# Machine-learning estimates

ML-r²SCAN run on Ta3Si/amorphous SiO2 gate stack (remark: a learned potential made the glass; this method failed a lab check) finished: WF_eff = 4.14 eV
ML-r2SCAN+rVV10 run on HgGa2Se2S2 (C2), (100) surface finished: valence band maximum below the vacuum level = 6.24 eV
an ML model of a dielectric-dependent hybrid + spin-orbit coupling run on KNbO3/SrZrO3 on Ba0.5Ca0.5Hf0.75Ge0.25O3(001) (remark: this method failed a lab check) finished: valence band offset (KNbO3 relative to SrZrO3) = 0.59 eV
ML-PBE0 run on monoclinic LiBeAlO3 (P2_1/c, No. 14) (remark: without LO-TO splitting) finished: maximum zone-center phonon frequency (no LO-TO splitting) = 991 1/cm
ML-r2SCAN+rVV10 run on BaY3Co4Si12 (I4mm) finished: ΔE_f = -0.56 eV/atom
ML-r²SCAN run on monoclinic Hf8W3N4 (C2/m, No. 12), neutral nitrogen-site vacancy (VN), N-rich conditions finished: defect formation energy = 3.74 eV
ML-r²SCAN run on BaBiF7 (Pa-3) finished: electron effective mass m* = 0.93 mₑ
ML-r²SCAN run on Ni (P4132), dilute Si solute finished: solution enthalpy referenced to the pure solute element = -1.52 eV